Estimates for ideal, clean interfaces

When Pm-3m CoAl(110) on Pm-3n Mo3Ga(110) is calculated with surrogate r²SCAN+rVV10, the interface separation energy is 4.67 J m⁻².
When InAs(100) with a TiB(001) overlayer is calculated with surrogate r²SCAN+rVV10 (remark: this method failed a lab check: work of separation), the interface separation energy is 2.74 J m⁻².
When Ti$_3$B$_4$(001) with a Mo(110) overlayer is calculated with surrogate r²SCAN+rVV10, the interface separation energy is 3.87 J m⁻².
When GaSb(100) with a TiB(001) overlayer is calculated with surrogate r²SCAN+rVV10 (remark: this method failed a lab check: work of separation), the interface separation energy is 2.8 J m⁻².